Estimates, from a fitted model

# ML-estimated volume per atom [Å³ per atom]
GaAs$_{0.99}$Bi$_{0.01}$ 22.8
O$_{3}$CrN$_{3}$H 12.29
intermetallic LaSn$_{2}$ 28.6
SnZn$_{2}$C$_{10}$Cl$_{2}$O$_{10}$ 17.46
AgF$_{5}$N$_{6}$H$_{3}$ 11.71
ZnTl2O4 13.54
sodium cadmium iodide (Na$_{2}$CdI$_{4}$) 38.3
KSBrO$_{3}$ 19.54
Au2Se1.8S1.2 [R-3c] 22.6
YLiNa$_{2}$Ge$_{6}$O$_{15}$ 12.61
Sc$_{2}$Sr$_{3}$O$_{5}$I$_{2}$ 19.33
H$_{3}$C$_{2}$WN$_{3}$O 12.11
Ba2MnGe2O7 16.60
BrCuH5O2Pb4 16.97
PrSeH2O5F 12.14
InP2IO9 13.89